MnAl2Te4 in I-4, nitrogen incorporated on the tellurium sublattice (N_Te); ML-r2SCAN+rVV10 with HSE06 band edges (remark: further charges may be stable); (0/1-) CTL above the VBM 0.33 eV